Compound & Method & Remark & Effective work function (EWF) [eV] \\
\hline
HfSb on SiO$_2$ & ML-DFT-r2SCAN & a learned potential made the glass; this method failed a lab check & 4.27 \\
crystalline HfZr on HfSiO$_4$, with 2 O/nm² at the interface & ML-DFT-r2SCAN & a learned potential made the glass; this method failed a lab check & 3.88 \\
HfCr on ZrO$_2$, with 4.5 O/nm² at the interface & ML-DFT-r2SCAN & a learned potential made the glass; this method failed a lab check & 3.59 \\
largely disordered IrSr on HfO$_2$, with 2 O/nm² at the interface & ML-DFT-r2SCAN & a learned potential made the glass; this method failed a lab check & 3.52 \\
crystalline Nb$_3$Ta on HfO$_2$, with 4.5 O/nm² at the interface & ML-DFT-r2SCAN & a learned potential made the glass; this method failed a lab check & 3.89 \\
largely disordered Zn$_3$W on ZrO$_2$, with 7 O/nm² at the interface & ML-DFT-r2SCAN & a learned potential made the glass; this method failed a lab check & 4.46 \\
Hf$_3$Sc on Al$_2$O$_3$ & ML-DFT-r2SCAN & a learned potential made the glass; this method failed a lab check & 3.57 \\
largely disordered PdW on amorphous HfO2 & ML-DFT-r2SCAN & a learned potential made the glass; this method failed a lab check & 4.27 \\
Sr$_3$Mn on ZrO$_2$ & ML-DFT-r2SCAN & a learned potential made the glass; this method failed a lab check & 3.55 \\
crystalline Pt$_3$Ru on HfO$_2$, with 4.5 O/nm² at the interface & ML-DFT-r2SCAN & a learned potential made the glass; this method failed a lab check & 5.86 \\
largely disordered Al3Mg on amorphous ZrO2 with 4.5 O/nm² between them & ML-DFT-r2SCAN & a learned potential made the glass; this method failed a lab check & 3.46 \\
largely disordered LaZn on amorphous HfO2 & ML-DFT-r2SCAN & a learned potential made the glass; this method failed a lab check & 3.35 \\
AuCu on Al$_2$O$_3$ & ML-DFT-r2SCAN & a learned potential made the glass; this method failed a lab check & 4.58 \\
largely disordered AlBa on ZrO$_2$ & ML-DFT-r2SCAN & a learned potential made the glass; this method failed a lab check & 3.52 \\
crystalline Ti3Ir on amorphous ZrO2 with 4.5 O/nm² between them & ML-DFT-r2SCAN & a learned potential made the glass; this method failed a lab check & 3.65 \\
AlSr on HfO$_2$, with 4.5 O/nm² at the interface & ML-DFT-r2SCAN & a learned potential made the glass; this method failed a lab check & 3.32 \\
Sb$_3$Os on Al$_2$O$_3$ & ML-DFT-r2SCAN & a learned potential made the glass; this method failed a lab check & 4.73 \\
crystalline OsW on HfO$_2$, with 2 O/nm² at the interface & ML-DFT-r2SCAN & a learned potential made the glass; this method failed a lab check & 4.46 \\
BiCu on amorphous HfO2 & ML-DFT-r2SCAN & a learned potential made the glass; this method failed a lab check & 4.40 \\
Ta3Cd on amorphous SiO2 & ML-DFT-r2SCAN & a learned potential made the glass; this method failed a lab check & 3.83 \\
crystalline CuNi on ZrO$_2$, with 4.5 O/nm² at the interface & ML-DFT-r2SCAN & a learned potential made the glass; this method failed a lab check & 5.36 \\
crystalline TaWN$_2$ on Al$_2$O$_3$ & ML-DFT-r2SCAN & a learned potential made the glass; this method failed a lab check & 4.83 \\
PdSb on SiO$_2$ & ML-DFT-r2SCAN & a learned potential made the glass; this method failed a lab check & 4.51 \\
SnW on amorphous HfO2 & ML-DFT-r2SCAN & a learned potential made the glass; this method failed a lab check & 4.31 \\
Sc$_3$Pt on SiO$_2$ & ML-DFT-r2SCAN & a learned potential made the glass; this method failed a lab check & 3.31 \\
Al$_3$Tl on Al$_2$O$_3$ & ML-DFT-r2SCAN & a learned potential made the glass; this method failed a lab check & 3.62 \\
BaSb on amorphous Al2O3 & ML-DFT-r2SCAN & a learned potential made the glass; this method failed a lab check & 3.40 \\
Ti3Cu on amorphous Al2O3 & ML-DFT-r2SCAN & a learned potential made the glass; this method failed a lab check & 3.76 \\
In3Al on amorphous Al2O3 & ML-DFT-r2SCAN & a learned potential made the glass; this method failed a lab check & 3.86 \\
Nb3La on amorphous ZrO2 & ML-DFT-r2SCAN & a learned potential made the glass; this method failed a lab check & 3.59 \\
largely disordered AuHf on ZrO$_2$ & ML-DFT-r2SCAN & a learned potential made the glass; this method failed a lab check & 3.65 \\
Ru$_3$Mn on Al$_2$O$_3$, with 2 O/nm² at the interface & ML-DFT-r2SCAN & a learned potential made the glass; this method failed a lab check & 4.71 \\